ML estimates for materials that may not exist (not calculations).

Yttrium on the molybdenum site in Cs5YMo4O16 (space group C2/c, No. 15) was studied in ML-r2SCAN with HSE06 band edges (remark: further charges may be stable), where its charge-state transition level (−1/0) under the CBM equals 2.61 eV.

Within ML-r2SCAN+rVV10 with HSE06 band edges, Ge on Cd's site in La2CdZnTe5 (space group Cmc21) (remark: further charges may be stable) is found to have a charge-state transition level (−1/0) under the CBM of 0.28 eV.

Within ML-r2SCAN with HSE06 band edges, a tin-for-bismuth substitution in silver bismuth selenide (space group R-3m, No. 166) (remark: further charges may be stable) is found to have a charge-state transition level (−1/0) under the CBM of 0.51 eV.

Within ML-HSE06 hybrid DFT, a praseodymium-for-cadmium substitution in Cu2CdSnSe2S2 (space group C2, No. 5) (remark: further charges may be stable; 4f levels left out) is found to have a charge-state transition level (−1/0) under the CBM of 0.01 eV.

Within ML-HSE06 hybrid DFT, a carbon-for-oxygen substitution in Ca6HfO8 (space group Fm-3m, No. 225) (remark: further charges may be stable) is found to have a charge-state transition level (−1/0) under the CBM of 2.33 eV.

Within ML-HSE06 hybrid DFT, the bismuth vacancy in BiY3Te6 (space group R-3m, No. 166) (remark: further charges may be stable) is found to have a charge-state transition level (−1/0) under the CBM of 1.36 eV.

A magnesium-for-tungsten substitution in WO(P2O7) (space group C2/m, No. 12) was studied in ML-r2SCAN+rVV10 with HSE06 band edges (remark: further charges may be stable), where its charge-state transition level (−1/0) under the CBM equals 2.13 eV.

Within ML-HSE06 hybrid DFT, Mg on Y's site in YScO3 (space group Ibca) (remark: further charges may be stable) is found to have a charge-state transition level (−1/0) under the CBM of 4.57 eV.

Within ML-r2SCAN with HSE06 band edges, Co on Zr's site in ZnZrN2 (space group P3m1) (remark: further charges may be stable) is found to have a charge-state transition level (−1/0) under the CBM of 2.67 eV.

Within ML-r2SCAN+rVV10 with HSE06 band edges, a bromine-for-bismuth substitution in Bi2Se2S (space group R3m, No. 160) (remark: further charges may be stable) is found to have a charge-state transition level (−1/0) under the CBM of 0.11 eV.

Al on Si's site in SiB3 (space group Imma) was studied in ML-r2SCAN with HSE06 band edges (remark: further charges may be stable), where its charge-state transition level (−1/0) under the CBM equals 1.05 eV.

Sodium on the mercury site in Na2HgSnSe4 (space group Pmn21, No. 31) was studied in ML-r2SCAN+rVV10 with HSE06 band edges (remark: further charges may be stable), where its charge-state transition level (−1/0) under the CBM equals 1.32 eV.

A fluorine-for-tellurium substitution in SiTeS (space group Cmmm, No. 65) was studied in ML-HSE06 hybrid DFT (remark: further charges may be stable), where its charge-state transition level (−1/0) under the CBM equals 0.71 eV.

Within ML-r2SCAN with HSE06 band edges, vanadium on the zirconium site in ZnZrV2O8 (space group I-4m2, No. 119) (remark: further charges may be stable) is found to have a charge-state transition level (−1/0) under the CBM of 1.81 eV.

Within ML-HSE06 hybrid DFT, a nitrogen-for-oxygen substitution in BaCa2MgSi2O8 (space group P-3, No. 147) (remark: further charges may be stable) is found to have a charge-state transition level (−1/0) under the CBM of 4.42 eV.

Within ML-HSE06 hybrid DFT, a nitrogen-for-oxygen substitution in Ca5Ge3O11 (space group P-1, No. 2) (remark: further charges may be stable) is found to have a charge-state transition level (−1/0) under the CBM of 3.65 eV.

Within ML-r2SCAN with HSE06 band edges, Mg on In's site in In3AlP4 (space group P-43m) (remark: further charges may be stable) is found to have a charge-state transition level (−1/0) under the CBM of 1.92 eV.

Within ML-r2SCAN+rVV10 with HSE06 band edges, selenium on the cadmium site in Mg3CdSe4 (space group P-43m, No. 215) (remark: further charges may be stable) is found to have a charge-state transition level (−1/0) under the CBM of 0.78 eV.

The fluorine vacancy in magnesium fluoride (space group Fm-3m, No. 225) was studied in ML-r2SCAN with HSE06 band edges (remark: further charges may be stable), where its charge-state transition level (−1/0) under the CBM equals 1.15 eV.

Within ML-r2SCAN with HSE06 band edges, a lead-for-bismuth substitution in Bi2Si2O7 (space group C2/m, No. 12) (remark: further charges may be stable) is found to have a charge-state transition level (−1/0) under the CBM of 2.56 eV.

An indium-for-silicon substitution in dicalcium silicate (space group P21/c, No. 14) was studied in ML-r2SCAN with HSE06 band edges (remark: further charges may be stable), where its charge-state transition level (−1/0) under the CBM equals 5.08 eV.

Within ML-r2SCAN+rVV10 with HSE06 band edges, N on Se's site in Rb3GePSe7 (space group P-1) (remark: further charges may be stable) is found to have a charge-state transition level (−1/0) under the CBM of 1.49 eV.

O on As's site in HgIn4As4Se (space group R3m) was studied in ML-r2SCAN+rVV10 with HSE06 band edges (remark: further charges may be stable), where its charge-state transition level (−1/0) under the CBM equals 0.01 eV.

Within ML-HSE06 hybrid DFT, a sulfur-for-fluorine substitution in potassium hexafluorogermanate (space group P-3m1, No. 164) (remark: further charges may be stable) is found to have a charge-state transition level (−1/0) under the CBM of 3.25 eV.

Scandium on the silicon site in scandium disilicate (space group C2/m, No. 12) was studied in ML-HSE06 hybrid DFT (remark: further charges may be stable), where its charge-state transition level (−1/0) under the CBM equals 5.28 eV.

The zinc vacancy in Zn2SnSiP4 (space group I-4, No. 82) was studied in ML-DD-RSH-CAM (remark: further charges may be stable), where its charge-state transition level (−1/0) under the CBM equals 1.50 eV.

Ge on P's site in Cu4SiP8 (space group I41/a) was studied in ML-r2SCAN with HSE06 band edges (remark: further charges may be stable), where its charge-state transition level (−1/0) under the CBM equals 1.70 eV.

A chlorine-for-oxygen substitution in La2Ga4O9 (space group Pbam, No. 55) was studied in ML-r2SCAN with HSE06 band edges (remark: further charges may be stable), where its charge-state transition level (−1/0) under the CBM equals 0.52 eV.

Within ML-HSE06 hybrid DFT, Ag vacancy in LiAgSb2S4 (space group Pbam) (remark: further charges may be stable) is found to have a charge-state transition level (−1/0) under the CBM of 1.84 eV.

Within ML-r2SCAN with HSE06 band edges, Cu vacancy in KCuGa2O4 (space group P-6m2) (remark: further charges may be stable) is found to have a charge-state transition level (−1/0) under the CBM of 2.15 eV.

Within ML-r2SCAN with HSE06 band edges, a lithium-for-cadmium substitution in CaCd3O4 (space group Cm, No. 8) (remark: further charges may be stable) is found to have a charge-state transition level (−1/0) under the CBM of 1.22 eV.

Te vacancy in Ca2TeSe (space group I-42d) was studied in ML-HSE06 hybrid DFT (remark: further charges may be stable), where its charge-state transition level (−1/0) under the CBM equals 0.12 eV.